I7 La14 Lu7 O29 Ra1 (P4/mmm, tetragonal) / ML-r2SCAN / elastic tensor component C66: 53.7 GPa
In12Bi2P4Se3S3 (C2/m) / ML-r2SCAN / width of the photon-energy range with hyperbolic dispersion: 0.000 eV